Estimates for ideal, clean interfaces

{"compound": "Ni3B(011)/Sr2Si(001) junction", "method": "ML-estimated r²SCAN+rVV10", "remark": "this method failed a lab check: work of separation", "separation work [J/m^2]": 2.61}
{"compound": "MoP(0001)/Fe3Si(110) junction", "method": "ML-estimated r²SCAN+rVV10", "separation work [J/m^2]": 5.08}
{"compound": "HfRu(110)/cubic TaN(100) junction", "method": "ML-estimated r²SCAN+rVV10", "separation work [J/m^2]": 3.63}
{"compound": "Cu(001)–YF3(001) interface", "method": "ML-estimated r²SCAN+rVV10", "remark": "this method failed a lab check: a work of adhesion's change between two substrates", "ideal work of separation (W_sep) [J/m^2]": 0.67}
{"compound": "TiGe2(001)/Ba3V2O8(0001) junction", "method": "ML-estimated r²SCAN+rVV10", "remark": "this method failed a lab check: work of separation", "separation work [J/m^2]": 0.55}
{"compound": "Pm-3m FeCo(110) on P4/mmm NbRu(111)", "method": "ML-estimated r²SCAN+rVV10", "separation work [J/m^2]": 4.41}
{"compound": "ZrC(100)/MoO3(100) junction", "method": "ML-estimated r²SCAN+rVV10", "remark": "this method failed a lab check: work of separation", "separation work [J/m^2]": 1.03}
{"compound": "LuRh2(110)/MnPt(110) junction", "method": "ML-estimated r²SCAN+rVV10", "separation work [J/m^2]": 3.77}
{"compound": "Ir(001)–VB(101) interface", "method": "ML-estimated r²SCAN+rVV10", "remark": "this method has passed no lab check, and failed one on pairs that react", "ideal work of separation (W_sep) [J/m^2]": 5.41}
{"compound": "AlN(11-20)/GdTaO4(001) junction", "method": "ML-estimated r²SCAN+rVV10", "separation work [J/m^2]": 3.01}
{"compound": "CoAl(111)/Nb2Se(001) junction", "method": "ML-estimated r²SCAN+rVV10", "separation work [J/m^2]": 2.5}
{"compound": "Fm-3m K2Te(110) on Pm-3m SrTiO3(100)", "method": "ML-estimated r²SCAN+rVV10", "separation work [J/m^2]": 0.66}